Properties predicted by machine learning for real and hypothetical materials (not simulated directly).

When Pm-3m Ti3AlN(100) on I4/mmm Ca2ZnN2(001) is calculated with ML-r2SCAN+rVV10 with HSE06 band edges (remark: this method failed a lab check), the electron barrier is 0.51 eV.

When orthorhombic CaTiO3(001) with a tetragonal Nb5Te4(100) overlayer is calculated with ML-r2SCAN+rVV10 with HSE06 band edges (remark: this method failed a lab check), the electron barrier is 0.30 eV.

When trirutile MgSb2O6(100) with a delafossite PtCoO2(0001) overlayer is calculated with ML-r2SCAN+rVV10 with HSE06 band edges (remark: this method failed a lab check), the electron barrier is 0.68 eV.

We ran ML-r2SCAN+rVV10 with HSE06 band edges on Cmcm TiSi2(010) on F-43m YPtSb(110) (remark: this method failed a lab check) and found that its electron barrier is 0.68 eV.